Neural-network predictions for possibly hypothetical materials (not first-principles results)

When rhombohedral Ag2SnH6 (R-3) is calculated with ML-r²SCAN+U+rVV10 shifted to the HSE06 gap, the refractive index at 589 nm (across c) is 2.3.

When RbCeBr6 (R-3) is calculated with ML-r²SCAN+rVV10 shifted to the HSE06 gap, the refractive index at 589 nm (across c) is 2.2.

We ran ML-r²SCAN shifted to the HSE06 gap on rhombohedral KTc(MoO4)2 (R-3) and found that its refractive index at 589 nm (across c) is 2.3.

We ran ML-r²SCAN+rVV10 shifted to the HSE06 gap on rhombohedral Ba3NpPu3S8 (R-3m) and found that its refractive index at 589 nm (across c) is 2.6.

We ran ML-r²SCAN+U shifted to the HSE06 gap on rhombohedral CuMnCl6 (R-3m) and found that its refractive index at 589 nm (across c) is 2.7.

When trigonal LaSb7O19 (P321) is calculated with ML-r²SCAN shifted to the HSE06 gap, the refractive index at 589 nm (across c) is 2.0.

We ran ML-r²SCAN+U shifted to the HSE06 gap on tetragonal Ti2CuO6 (P4_2/mnm) and found that its refractive index at 589 nm (across c) is 3.9.

We ran ML-r²SCAN+rVV10 shifted to the HSE06 gap on tetragonal K2Li2SSe (P4mm) and found that its refractive index at 589 nm (across c) is 2.0.